Machine-learning estimates, not calculations

compound; functional; remark; interface separation energy [J/m²]
TiB₂(101̄1)/MgCl₂(0001) junction; estimated r²SCAN+rVV10; this method failed a lab check: work of separation; 0.36
NiAs(101̄0)/Na(100) junction; estimated r²SCAN+rVV10; -; 1.46